Machine-learning estimates, not calculations

sinoite (Si2N2O), Si-site vacancy complexed with Mn on the Si site by surrogate HSE06 hybrid DFT (remark: shallow levels aren't counted) -> (0/+) level's depth below the conduction band minimum 5.45 eV
HfO2 (Pca21), P on Hf's site next to interstitial vanadium (V, which isn't a vacancy) by ML-predicted HSE06 hybrid DFT (remark: shallow levels aren't counted) -> (4-/3-) level's depth below the conduction band minimum 0.67 eV
beta-Si3N4 (P63/m), Al on Si's site next to Zn on Si's site by ML-HSE06 hybrid DFT (remark: shallow levels aren't counted) -> (-/0) level's depth below the conduction band minimum 5.17 eV
cubic CeO2, Sc on the Ce site complexed with Re on the Ce site by ML-estimated HSE06 hybrid DFT (remark: shallow levels aren't counted) -> (2+/3+) level's depth below the conduction band minimum 3.01 eV
cubic CaF2 (Fm-3m), O on the F site complexed with Mg on the Ca site by ML-estimated HSE06 hybrid DFT (remark: shallow levels aren't counted) -> (-/0) level's depth below the conduction band minimum 5.33 eV
monoclinic ZrO2, Hf on the Zr site complexed with Be on the Zr site by surrogate HSE06 hybrid DFT (remark: shallow levels aren't counted) -> (2-/0) level's depth below the conduction band minimum 3.8 eV
Si, Cu interstitial defect complexed with Sb on a lattice site by ML-HSE06 hybrid DFT (remark: shallow levels aren't counted) -> (+/2+) level's depth below the conduction band minimum 0.51 eV